Values estimated by a neural network for known or invented materials (not first-principles results).

With ML-r2SCAN, quasi-harmonic to first order, we obtain for Ag$_{2}$V$_{2}$O$_{7}$ [C2/c, monoclinic] an α$_{V}$/3 at 300 K (r2SCAN) of 3.5 10⁻⁶/K.
With ML-r2SCAN, we obtain for the (10$\bar{1}$0) surface of LaPdTl [P$\bar{6}$2m, hexagonal] a work function Φ of 3.15 eV.
Calculations on the (102) surface of ScZnGe [Pnma, orthorhombic] with ML-r2SCAN yield a surface energy per unit area of 1.24 J/m².
Calculations on the (010) surface of La$_{2}$LuHfO$_{5}$N [Cmc2$_{1}$, orthorhombic] with ML-r2SCAN yield an ionization potential (IP) of 4.68 eV.
Calculations on BaSrCeNpO6 [I4/mmm] with ML-r2SCAN yield an electron effective mass of 11.3 m_e.
With ML-r2SCAN+rVV10, we obtain for AgPbBiCl$_{6}$ [P$\bar{3}$1c, trigonal] a formation enthalpy of -1.13 eV/atom.
Calculations on Ag (001) in contact with MoSi$_{2}$ (110) (molybdenum disilicide structure) with ML-r2SCAN+rVV10 (remark: this method failed a lab check) yield an ideal work of separation of 2.11 J/m².
Calculations on Li on Cd's site in Cu2CdSiSeS3 [Cm] with ML-HSE06 (remark: further charges may be stable) yield an acceptor ionization energy (-/0) of 0.09 eV.